Neural-network predictions for possibly hypothetical materials (not first-principles results)

| Crystal | Symmetry | Functional | RPBE-calculated chlorine adsorption energy ΔE_Cl* [eV] |
|---|---|---|---|
| Ca3La2Mg4 (11-20) | P-3m1 | ML-RPBE | -2.76 |